Estimates, from a fitted model

Columns: ML-estimated atomic volume Ω [Å³]; ML-estimated Debye temperature [K]; ML-estimated elastic modulus [GPa]; ML-estimated thermal conductivity λ [W/(m K)]; ML-estimated bulk modulus [GPa]
La0.8Tb0.2B5BrO11: 14.2 430 80 3.5 59
InNa3Ni5: 16.4 290 79 25 72
C2/c Ba2CaIn2CuF14: 14.2 310 67 1.4 54
La4O19W6: 12.9 390 170 3.3 137
MoP2H10C2O4: 10.3 290 22.0 3.0 14.3
CeRbS4Si: 26 240 41.0 1.1 30.3
SbGaZnTe0.95Se0.05: 28 250 72 5.9 54
Au2O5Sr2: 14.6 310 118 3.1 106
BrH6KO5: 11.4 290 24.6 0.9 19.5
AlBiSe4Zn: 26 210 49.7 0.73 34.0
Br3GaO17Pt3Sr2: 14.7 270 66 2.0 54
CsYS2O8: 15.6 300 46.2 2.0 33.3
Cl12H26O15Sn4: 13.5 240 19.8 1.5 15.3
Br2FeH3O8: 12.1 290 43.0 1.8 32.7
Al4CdP4S (No. 160): 21 420 107 11 80
TcC2NBr2O3: 20 180 20.1 2.5 12.0
Cl6K4Mn: 28 230 26.3 1.3 20.6
Pt17Se15: 19.2 220 107 21 124
P21/c Li6LuSc3O9: 10.4 610 171 3.1 109
HfMgPt: 18.8 230 106 17 128
CsMoNaO9P2 (No. 170): 15.5 330 59 1.7 36.5
CoO6PdPt2: 11.0 350 171 9 194
Cd2SbO4F: 12.9 340 114 2.9 119
Cu2PbSn: 19.4 210 85 54 73
CoO4Pr2: 13.3 390 163 2.7 134
BNi4Pr: 13.0 400 175 28 154
Pd2Pt: 14.8 270 158 68 227
Cl6ReS8 (No. 15): 26 160 16.4 1.5 11.6
AgGeS2: 21 230 48.6 0.77 49.2
AgGeLa3S7: 23 280 83 1.0 64
MoRh2S6 (No. 136): 16.7 350 126 8 97
TlH4PCl4: 21 140 10.9 0.61 9.2